Rough figures, taken from calculations and perturbed at random

germanium, Pt on interstitial sites carrying total charge 0; approximate r2SCAN; rate-limiting migration barrier (in all three dimensions) 0.56 eV